Machine-learning estimates, not calculations

ML-predicted r2SCAN+rVV10 run on hexagonal Nb3Te4(10-10)/hexagonal LiO(11-20) (remark: this method failed a lab check: work of separation) finished: work of separation (WoS) = 1.99 J m-2
ML-predicted r2SCAN+rVV10 run on P4/mmm Ba2Nb5O9(001) on P-43m Cu3NbSe4(100) (remark: this method failed a lab check: work of separation) finished: work of separation (WoS) = 1.47 J m-2
ML-predicted r2SCAN+rVV10 run on tetragonal Zr3Te(101)/cubic CoAl(110) finished: work of separation (WoS) = 2.68 J m-2
ML-predicted r2SCAN+rVV10 run on cubic Au(111)/tetragonal Bi2OS2(001) (remark: this method failed a lab check: work of separation) finished: work of separation (WoS) = 0.69 J m-2